# Predictions of a model fitted to DFT for known or invented materials (not calculations)

At the ML-r2SCAN+rVV10 level, a (10$\bar{1}$0)-oriented surface of Y$_{4}$BiTe$_{3}$ (yttrium bismuth telluride) in P6$_{3}$mc, no. 186 shows a work function φ of 3.48 eV.

According to ML-RPBE, the (121) surface of BaCaGa4 in Immm has a DFT (RPBE) adsorption energy for H* of -0.30 eV.